# ML estimates for possibly hypothetical materials (not simulated directly)

Calculations on amorphous Nb17As10Ge14Ta59 with ML-r²SCAN+rVV10 (remark: a learned potential made the glass) yield a Young's modulus of 159 GPa. Calculations on Li$_7$BaTe (Cmmm) with ML-r²SCAN+rVV10 yield a bulk modulus of 15 GPa.